At the ML-r²SCAN+rVV10 with HSE06 band edges level, a fcc Au (111)/tetragonal Cu₂HgSiTe₄ (001) stack (remark: this method failed a lab check) shows an electron Schottky barrier of 0.23 eV.
At the ML-r²SCAN+rVV10 with HSE06 band edges level, Cmcm NiB(010) on P63/mmc K3Sb(10-11) (remark: this method failed a lab check) shows an electron Schottky barrier of 0.03 eV.
According to ML-r²SCAN+rVV10 with HSE06 band edges, a rhombohedral Zr₃O (101̄1)/trigonal SnS₂ (0001) stack (remark: this method failed a lab check) has an electron Schottky barrier of 0.51 eV.
According to ML-r²SCAN+rVV10 with HSE06 band edges, Pm-3n Nb3Pt(100) on I-42m Zr3GeO8(101) (remark: this method failed a lab check) has an electron Schottky barrier of 1.34 eV.
At the ML-r²SCAN+rVV10 with HSE06 band edges level, Fm-3m TaN(100) on R-3m RbTmS2(10-14), fit 2 (remark: this method failed a lab check; 4f levels left out) shows an electron Schottky barrier of 0.55 eV.
At the ML-r²SCAN+rVV10 with HSE06 band edges level, P63/mmc NiAs(10-10) on P-3m1 La2O2Se(0001) (remark: this method failed a lab check) shows an electron Schottky barrier of 2.00 eV.
At the ML-r²SCAN+rVV10 with HSE06 band edges level, a cubic Nb₃Sn (110)/cubic GaSb (110) stack (remark: this method failed a lab check) shows an electron Schottky barrier of 0.52 eV.
At the ML-r²SCAN+rVV10 with HSE06 band edges level, P6/mmm CoSn(0001) on Pnma YCuS2(001) (remark: this method failed a lab check) shows an electron Schottky barrier of 0.91 eV.
At the ML-r²SCAN+rVV10 with HSE06 band edges level, a tetragonal TiAl (110)/tetragonal InGaAs₂ (100) [zincblende (110)] stack (remark: this method failed a lab check) shows an electron Schottky barrier of -0.06 eV.
According to ML-r²SCAN+rVV10 with HSE06 band edges, a hexagonal SrPd₅ (101̄0)/cubic BeS (110) stack (remark: this method failed a lab check) has an electron Schottky barrier of 1.74 eV.
According to ML-r²SCAN+rVV10 with HSE06 band edges, an orthorhombic MoP₂ (010)/cubic RuSi (100) stack (remark: this method failed a lab check) has an electron Schottky barrier of 0.41 eV.
According to ML-r²SCAN+rVV10 with HSE06 band edges, an orthorhombic ScSi (001)/trigonal La₂O₂S (0001) stack (remark: this method failed a lab check) has an electron Schottky barrier of 0.92 eV.